{"compound": "BaLu2(SiO3)4", "space_group": "C2", "method": "ML-r²SCAN shifted to the HSE06 gap", "Abbe number Vd": 69}
{"compound": "Zn2(N3)N", "space_group": "Pna2_1, no. 33", "method": "ML-r2SCAN meta-GGA", "vibrational free energy F_vib at T = 1000 K [meV atom⁻¹]": -173}
{"compound": "Ba2Tl7O18", "space_group": "P-1, no. 2", "method": "ML-r2SCAN meta-GGA", "vibrational free energy F_vib at T = 100 K [meV atom⁻¹]": 46.7}
{"compound": "amorphous Si54La36Al10 oxynitride with 27% N", "method": "ML-r²SCAN+rVV10", "remark": "a learned potential made the glass", "average cation CN": 5.14}